# A fitted model's guesses for materials that may not exist (not calculations)

Calculations on non-crystalline SiO<sub>2</sub>-MgO-ZrO<sub>2</sub>-P<sub>2</sub>O<sub>5</sub> (molar ratio 68.4:24.5:5.1:2) with ML-r2SCAN (remark: a learned potential made the glass) yield a static dielectric constant ε<sub>0</sub> of 5.7.

With ML-HSE06 + SOC, we obtain for an In<sub>0.8125</sub>Ga<sub>0.1875</sub>As<sub>0.3125</sub>P<sub>0.6875</sub>/InAsP (56.25% P) heterostructure grown on InP(001) (remark: this method failed a lab check) a conduction-band edge of InAs<sub>0.4375</sub>P<sub>0.5625</sub> above that of In<sub>0.8125</sub>Ga<sub>0.1875</sub>As<sub>0.3125</sub>P<sub>0.6875</sub> of -0.1 eV.

Calculations on Sr<sub>2</sub>ZnI<sub>6</sub> (strontium zinc iodide) in P2<sub>1</sub>/c, no. 14 with ML-r2SCAN yield an estimated band-gap energy of 3.6 eV.

With ML-r2SCAN+rVV10, we obtain for non-crystalline ZnO-Ga<sub>2</sub>O<sub>3</sub>-In<sub>2</sub>O<sub>3</sub> (23.5 mol% Ga<sub>2</sub>O<sub>3</sub> and 23.5 mol% In<sub>2</sub>O<sub>3</sub>, balance ZnO) (remark: a learned potential made the glass) a formation energy of -1.8 eV atom⁻¹.

With ML-r2SCAN, we obtain for CaGa on amorphous HfSiO4 with 2 O/nm² between them (remark: a learned potential made the glass) an unrelaxed W<sub>sep</sub> of 2.2 J/m2.

Calculations on Ba<sub>2</sub>CrY<sub>3</sub> intermetallic in C2, no. 5 with ML-r2SCAN yield a bulk modulus of 21 GPa.

With ML-r2SCAN+U, we obtain for Mn<sub>2</sub>Fe<sub>4</sub>O<sub>9</sub> (manganese iron oxide) in C2/c, no. 15 a shear modulus G of 79 GPa.

With ML-r2SCAN, we obtain for Hf<sub>6</sub>Si (hafnium silicide) in Cm, no. 8 an estimated band-gap energy of 0.0 eV.